Surrogate-model predictions

Within surrogate r²SCAN+rVV10, the tetragonal TiAl (110)/tetragonal WB (112) interface is found to have a work of separation of 4.09 J/m². Within surrogate r²SCAN+rVV10, Fd-3m Pd13Te3(111) on P63/mcm Ta5N6(0001) is found to have a work of separation of 3.31 J/m². F-43m AlAs(111)A on P-3m1 La2O2Se(0001) was studied in surrogate r²SCAN+rVV10, where its work of separation equals 1.85 J/m². Within surrogate r²SCAN+rVV10, P42/mnm RuO2(101) on P63/mmc Co(0001) is found to have a work of separation of 3.01 J/m². the fcc Pd (111)/tetragonal TiSb2 (110) interface was studied in surrogate r²SCAN+rVV10, where its work of separation equals 3.57 J/m². the cubic ZnSe (100)/hexagonal ZnS (10-10) [4H polytype] interface was studied in surrogate r²SCAN+rVV10, where its work of separation equals 0.59 J/m². Within surrogate r²SCAN+rVV10, the tetragonal TaAs (001)/PuBr3-type DyCl3 (010) interface (remark: this method failed a lab check: work of separation) is found to have a work of separation of 0.88 J/m². C2/m Nb2Se(100) on P-31m CdAs2O6(10-11) was studied in surrogate r²SCAN+rVV10 (remark: this method failed a lab check: work of separation), where its work of separation equals 2.32 J/m². Within surrogate r²SCAN+rVV10, the orthorhombic YAlO3 (110)/hexagonal AlN (10-10) interface is found to have a work of separation of 2.71 J/m². Within surrogate r²SCAN+rVV10, the kagome CoSn (20-21)/L12 NbRh3 (111) interface is found to have a work of separation of 3.8 J/m². Within surrogate r²SCAN+rVV10, Fm-3m BaSe(100) on I4/mmm Ba3In2O6(001) is found to have a work of separation of 0.6 J/m². the rhombohedral SbI3 (01-12)/monoclinic As2Te3 (001) interface was studied in surrogate r²SCAN+rVV10, where its work of separation equals 0.24 J/m². Within surrogate r²SCAN+rVV10, the rock-salt ThP (100)/monoclinic ZrTe3 (001) interface is found to have a work of separation of 1.06 J/m². Within surrogate r²SCAN+rVV10, the tetragonal TeO2 (110)/trigonal Ho2O2Se (0001) interface is found to have a work of separation of 0.81 J/m². the CsCl-type NdZn (110)/cubic CdTe (110) interface was studied in surrogate r²SCAN+rVV10 (remark: this method failed a lab check: work of separation), where its work of separation equals 1.4 J/m². Within surrogate r²SCAN+rVV10, the tetragonal Hf2Si (101)/hexagonal TiSe (10-10) interface is found to have a work of separation of 1.8 J/m². the β′-TaRu (110)/cubic ZrN (100) interface was studied in surrogate r²SCAN+rVV10, where its work of separation equals 3.49 J/m². Within surrogate r²SCAN+rVV10, the TiO2 (110) (P42/mnm)/cubic RbCaF3 (110) interface is found to have a work of separation of 1.47 J/m². the bcc Mo (110)/tetragonal Nb3B2 (110) interface was studied in surrogate r²SCAN+rVV10, where its work of separation equals 6.66 J/m². the hexagonal WN (10-12)/cubic BaSnO3 (110) interface was studied in surrogate r²SCAN+rVV10 (remark: this method failed a lab check: work of separation), where its work of separation equals 3.47 J/m². Within surrogate r²SCAN+rVV10, Pmc21 AlGaN2(100) [wurtzite (11-20)] on Pbca HfO2(011) is found to have a work of separation of 2.07 J/m². Within surrogate r²SCAN+rVV10, the tetragonal Ti2N (110)/tetragonal YPO4 (100) interface (remark: this method failed a lab check: work of separation) is found to have a work of separation of 1.71 J/m². P4/mbm Hf3Ge2(110) on Fm-3m La(111) was studied in surrogate r²SCAN+rVV10, where its work of separation equals 3.13 J/m². Within surrogate r²SCAN+rVV10, the orthorhombic Pd3B (001)/cubic TiPtSn (110) interface (remark: this method failed a lab check: work of separation) is found to have a work of separation of 3.09 J/m². Within surrogate r²SCAN+rVV10, the C15 MgCu2 (111)/CsCl-type NdCd (111) interface is found to have a work of separation of 2.35 J/m². Within surrogate r²SCAN+rVV10, Ce (001) on a MnP-structured NiGe (011) substrate (remark: this method has passed no lab check, and failed one on pairs that react) is found to have a work of separation of 3.15 J/m². Within surrogate r²SCAN+rVV10, Al (001) on a scheelite-structured BaWO4 (001) substrate (remark: this method failed a lab check: a work of adhesion's change between two substrates) is found to have a work of separation of 0.64 J/m². Within surrogate r²SCAN+rVV10, the monoclinic CaGa4O7 (20-1)/antifluorite K2S (111) interface is found to have a work of separation of 1.39 J/m². Within surrogate r²SCAN+rVV10, the tetragonal Nb4N5 (001)/cubic LaPd3 (100) interface is found to have a work of separation of 2.48 J/m². Within surrogate r²SCAN+rVV10, Im-3m K(111) on Pnma TiSi(001) is found to have a work of separation of 0.88 J/m². Within surrogate r²SCAN+rVV10, the tetragonal Ti4O5 (100)/tetragonal CdZnTe2 (001) [zincblende (100)] interface (remark: this method failed a lab check: work of separation) is found to have a work of separation of 1.21 J/m². Within surrogate r²SCAN+rVV10, the cubic CaO (100)/TiO2 (112) (I41/amd) interface is found to have a work of separation of 0.48 J/m².